Estimates, from a fitted model

For each compound: ML-estimated forbidden gap [electronvolts]; ML-estimated atomic volume [Å³ per atom]; ML-estimated enthalpy of formation ΔH_f [eV atom⁻¹]; ML-estimated room-temperature thermal conductivity [W/mK]; ML-estimated Young's modulus E [GPa]
Pb<sub>2</sub>Se<sub>0.5</sub>S<sub>1.5</sub> 0.34 27 -0.50 1.5 72
Na<sub>2</sub>AgP<sub>0.75</sub>Sb<sub>0.25</sub> 1.17 23 -0.38 1.0 40.2
Bi<sub>0.0064</sub>Ho<sub>0.3136</sub>Si<sub>2</sub>S<sub>4</sub> 2.91 24 -1.0 1.9 37.6
CsLaTe4O12 3.26 15.5 -1.7 1.6 92
K1.98I0.02ReH9 5.68 12.3 -0.24 2.0 22.2
Mo<sub>0.3</sub>W<sub>0.7</sub>Se<sub>2</sub> (P6<sub>3</sub>/mmc) 1.58 20 -0.69 25 88
Sn<sub>2</sub>Sb<sub>2</sub>Te<sub>2</sub>S<sub>3</sub> 0.79 28 -0.33 0.64 40.9
Ca<sub>0.6</sub>Hg<sub>0.4</sub>SnO<sub>3</sub> (Pnma) 3.30 12.6 -2.1 2.9 185
Bi<sub>2</sub>Te<sub>0.6</sub>S<sub>2.4</sub> 0.41 27 -0.28 0.8 48.7
Cs₁.₉₂Rb₀.₀₈DyCu₃Te₄ 1.32 30 -0.9 0.68 40.6
Te<sub>3</sub>Au<sub>2</sub>SeO<sub>11</sub> 2.85 14.8 -0.9 1.4 58
LiAl<sub>0.18</sub>Ga<sub>0.82</sub>O<sub>2</sub> 5.65 10.7 -2.5 9 124
La3GaCuSe4.2S2.8 2.08 24 -1.8 0.9 77
ZnSi<sub>0.2</sub>Ge<sub>0.8</sub>As<sub>2</sub> 1.28 22 -0.22 6.1 102
Ag<sub>3</sub>TaSe<sub>4</sub> (P-43m) 2.29 28 -0.45 1.0 25.3
Sc<sub>1.6</sub>In<sub>0.4</sub>O<sub>3</sub> (Ia-3) 5.29 12.1 -3.5 9 215
Ir0.67Se1.7Te0.3 0.65 21 -0.40 3.1 117
PbGa<sub>2</sub>Eu<sub>6</sub>Se<sub>11</sub> 1.58 27 -1.7 0.8 57
CdSe0.1S0.9 2.27 25 -0.77 5.5 48.4
Mn<sub>3</sub>Sm<sub>7</sub>IO<sub>13</sub> 3.10 15.2 -3.3 2.1 132
Na<sub>5</sub>AsI<sub>4</sub>O<sub>12</sub> 3.65 15.9 -1.2 0.9 42.9
K3Cr2P3O12 2.93 13.2 -2.6 3.0 103
CsPbI<sub>0.6</sub>Br<sub>2.4</sub> 2.28 40 -1.3 0.24 18.7
Al<sub>4</sub>H<sub>16</sub>N<sub>2</sub>O<sub>11</sub> 6.43 8.3 -1.6 2.5 66
V<sub>0.96</sub>Ti<sub>0.04</sub>O<sub>2</sub> 0.70 10.4 -2.5 3.2 183
Li<sub>7.85</sub>SeN<sub>2</sub>O<sub>0.15</sub> 2.76 11.4 -0.78 2.7 99
BiFe<sub>0.98</sub>Cd<sub>0.02</sub>Se 0.23 21 -0.20 1.8 86
SrGeN<sub>2</sub> 3.36 14.7 -0.79 6.8 129
AgFeTeO<sub>3</sub> 2.36 14.3 -1.0 1.0 67
AuCuS<sub>4</sub> 0.94 19.1 -0.12 2.8 63
P0.25N0.75 3.93 12.0 0.23 21 83
Al<sub>0.135</sub>Ga<sub>0.365</sub>In<sub>0.48</sub>Zn<sub>0.02</sub>P 2.07 23 -0.46 8 103